interface between amorphous Ge0.6Ti0.4O1.4 and 4H-SiC | ML-r2SCAN with hybrid band edges (remark: a learned potential made the glass; this method failed a lab check) | conduction-band offset (Ge0.6Ti0.4O1.4 minus 4H-SiC): 0.17 eV
interface between amorphous La0.5Sm0.5O1.09P0.27 and monolayer MoS2 | ML-r2SCAN with hybrid band edges (remark: a learned potential made the glass; this method failed a lab check; 4f levels left out) | conduction-band offset (La0.5Sm0.5O1.09P0.27 minus MoS2): 2.76 eV